# Approximate values from a learned model (not first-principles results)

Compound	Space group	System	Method	Result
cadmium zinc beryllium sulfide CdZn2Be2S5	P2_1	-	ML-r2SCAN+rVV10	effective hole mass 1.03 m0
thallium lutetium copper sulfide TlLu2CuS4	Cmcm	carriers: holes	ML-HSE06 with spin-orbit coupling where it matters, averaged at 300 K, over all directions	direction-averaged hole mass from HSE06 0.75 m0
LaIn(PO4)2	P-3	-	ML-r²SCAN	effective hole mass 2.72 m0
C8H24Cl2BN4O8	P-1	-	ML-r2SCAN+rVV10	effective hole mass 22.5 m0
C10H9Br4N3Pt	P2_1/m	-	ML-r2SCAN+rVV10	effective hole mass 3.7 m0
ZrO(SO4)	C2/c	-	ML-r2SCAN+U	effective hole mass 3.8 m0
AgNiP4O12	C2/c	-	ML-r2SCAN+U	effective hole mass 9.2 m0
zircon-type terbium orthoarsenate	-	-	ML-r2SCAN+rVV10	effective hole mass 3.2 m0
cobalt nickel fluoride CoNiF4	Cmmm	-	ML-r2SCAN+U	effective hole mass 9.7 m0
Ag2KNaO6Pb2	P4/nmm	-	ML-r²SCAN	effective hole mass 1.51 m0
rubidium silver copper bromide Rb2AgCuBr6	P-1	-	ML-r2SCAN+U+rVV10	effective hole mass 0.70 m0
AtCa2I3	C2/m	-	ML-r2SCAN+rVV10	effective hole mass 1.27 m0